Estimates from a network trained on simulations for possibly hypothetical materials.

Task: estimate the ML-r²SCAN with HSE06 band edges result for the GaSb(100)–YAu interface (remark: this method failed a lab check).
Answer: E_c − E_F at the interface 0.10 eV

Task: estimate the ML-PBEsol result for the (021) surface of NiRu63 (space group Fmm2).
Answer: electron work function 4.91 eV

Task: estimate the ML model of the study of adsorption in HSE06+D4 (starting from r²SCAN+rVV10's structures) result for the (110) surface of AgCuHgSnSe4 (space group I-4).
Answer: E_ads(O) from HSE06+D4 2.10 eV

Task: estimate the ML model of a dielectric-dependent hybrid+SOC result for the LaxBi1−xLuO3 (x = 0.5)/BaSnO3 heterojunction on PbHfO3(001) (remark: this method failed a lab check).
Answer: barrier height for electrons going from La0.5Bi0.5LuO3 to BaSnO3 -2.40 eV

Q: What does ML-r2SCAN give for a-Pb21Te47Se32 (remark: a learned potential made the glass)?
A: The static relative permittivity is 33.3.

Task: estimate the ML-r²SCAN+rVV10 with HSE06 band edges result for Mg on Al's site in AuAlS2 (space group Ibam) (remark: further charges may be stable).
Answer: (−1/0) CTL above the VBM 0.12 eV

Q: What does ML-r2SCAN give for the orthorhombic BaCr3O9(101) surface (space group C222_1, No. 20) (from the bulk band edges)?
A: The IP is 6.60 eV.

Task: estimate the ML-r²SCAN+rVV10 result for amorphous Pb62Se38 oxide (remark: a learned potential made the glass).
Answer: E-modulus 29.7 GPa

Q: What does an ML model of the study of adsorption in HSE06+D4 (starting from r²SCAN's structures) give for the hexagonal Zr2GaF(0001) surface (space group P6_3/mmc, No. 194)?
A: The ΔE_ads(OH) at the HSE06-D4 level is -2.22 eV.

Task: estimate the ML-r²SCAN+rVV10 result for Nb5Se4(100) [I4/m] on a Pb2ZrTiO6(100) [I4mm] [perovskite (110)] substrate (remark: this method failed a lab check).
Answer: ideal work of separation (W_sep) 0.81 J m⁻²

Q: What does ML-r2SCAN give for a neutral oxygen vacancy defect in orthorhombic K5CoPoO2 (space group Pmn2_1, No. 31) (O-rich limit)?
A: The defect formation enthalpy ΔH_f is 4.81 eV.

Task: estimate the ML-r2SCAN result for scandium in copper at 550 K.
Answer: grain boundary segregation free energy -0.83 eV

Task: estimate the ML-r²SCAN+rVV10 result for Li(110) in contact with Ta2C(01−11) (remark: this method failed a lab check).
Answer: separation work 2.10 J m⁻²

Q: What does ML-G0W0 with spin-orbit coupling give for rhombohedral Zn3(BO3)2 (space group R-3c, No. 167)?
A: The predicted band-gap energy is 5.94 eV.

Q: What does ML-r²SCAN+rVV10 give for tetragonal ScPS4 (space group I-4, No. 82) (remark: without LO-TO splitting)?
A: The top zone-centre optical mode is 565 cm-1.

Q: What does ML-r²SCAN+U give for the (11-20) surface of CrBO3 (space group R-3c) (from the bulk band edges)?
A: The IP is 7.04 eV.

Q: What does ML-r²SCAN+D3 give for a-Ge25Si14Sb11Se50 (remark: a learned potential made the glass)?
A: The per-atom formation energy is -0.17 eV/atom.

Task: estimate the ML model of a learned potential result for a-Si0.45Al0.35Sc0.2O1.191N0.356.
Answer: dens. 2.91 g/cm³

Q: What does ML-r2SCAN give for the trigonal Y3Ti6OsC2(01-13) surface (space group P3m1, No. 156)?
A: The surface energy is 1.55 J m⁻².

Task: estimate the ML-r²SCAN+rVV10 result for orthorhombic CsGdCdSe3 (space group Cmcm, No. 63).
Answer: predicted band-gap energy 2.55 eV

Task: estimate the ML-r²SCAN with HSE06's shift result for a-(SiO2)0.889(B2O3)0.111 (remark: a learned potential made the glass; this method failed a lab check).
Answer: predicted Tauc gap energy E_T 8.22 eV

Q: What does an ML model of a dielectric-dependent hybrid+SOC give for the β-AlInxGa1−xO3 (x = 0.5)/β-(AlxGa1−x)2O3 (x = 0.75) heterojunction on β-Ga2O3(010) (remark: this method failed a lab check)?
A: The barrier height for holes going from β-AlIn0.5Ga0.5O3 to β-Al1.5Ga0.5O3 is 0.08 eV.

Task: estimate the ML-r²SCAN+rVV10 with HSE06 band edges result for a ZrS2(0001) [P-3m1]/Sc2O2S(0001) [P6_3/mmc] stack.
Answer: barrier height for holes going from ZrS2 to Sc2O2S -0.97 eV

Task: estimate the ML-r2SCAN result for trigonal Ti9Tc(CN2)10 (space group P-3m1, No. 164).
Answer: E_f -0.70 eV/atom

Q: What does ML-LDA give for tetragonal ordered Nb0.25Ta0.75C (space group I4/mmm, No. 139)?
A: The B_0 is 359 GPa.

Q: What does ML-r²SCAN+rVV10 give for rhombohedral Li6CaI8 (space group R-3, No. 148)?
A: The conduction-band effective mass is 0.95 m0.

Q: What does ML-HSE06+SOC give for the InxAl1−xAs (x = 0.25)/Hg0.6875Zn0.125Cd0.1875S heterojunction on GaSb(001) (remark: this method failed a lab check)?
A: The barrier height for holes going from In0.25Al0.75As to Hg0.6875Zn0.125Cd0.1875S is 0.43 eV.

Q: What does ML-r²SCAN with HSE06 band edges give for YIr on InAlAs2(110) (remark: this method failed a lab check)?
A: The E_c − E_F at the interface is 0.34 eV.

Task: estimate the ML-r²SCAN+rVV10 with HSE06 band edges result for the V(110)/single-layer GaTe junction (remark: this method failed a lab check).
Answer: E_c − E_F at the interface 0.63 eV

Task: estimate the ML-r2SCAN result for the tetragonal Rb2S3(100) surface (space group I4_1md, No. 109).
Answer: IP 4.07 eV

Task: estimate the ML-r2SCAN result for Cs2Rb3Cl5 (space group R3) (remark: without LO-TO splitting).
Answer: top zone-centre optical mode 175 cm-1

Task: estimate the ML-RPBE result for the rhombohedral HgGaSeS(11-20) surface (space group R3m, No. 160).
Answer: DFT-RPBE adsorption energy E_ads of N 1.91 eV